Properties predicted by machine learning for real and hypothetical materials (not first-principles results).

Ru$_2$HfSn [No. 225]; ML-DFT-r2SCAN; static dielectric constant κ 46.1
Na$_2$Mg$_3$F$_8$ [No. 166]; ML-DFT-r2SCAN; bulk modulus K 55 GPa
film of tetragonal ZrO$_2$(001) on cubic ZnS(100), fit 2; ML-r2SCAN+rVV10 with HSE06 band edges; band offset VBM(ZrO$_2$) − VBM(ZnS) -2.83 eV
ZrH2TeO4 [Pna21], (110) surface; ML-DFT-r2SCAN; valence band maximum below the vacuum level 6.31 eV